Surrogate-model predictions

According to ML-estimated r2SCAN+rVV10, MoP(0001) covered by Au(110) has a work of separation of 3.48 J/m².
According to ML-estimated r2SCAN+rVV10, ZnGa₂S₄(100) covered by V₂GaC(0001) (remark: this method failed a lab check: work of separation) has a work of separation of 2.71 J/m².
According to ML-estimated r2SCAN+rVV10, CuAl₂(110) covered by PdCoO₂(0001) has a work of separation of 5.65 J/m².
According to ML-estimated r2SCAN+rVV10, TiSi₂(021) (Cmcm) covered by MoSi₂(101) has a work of separation of 2.78 J/m².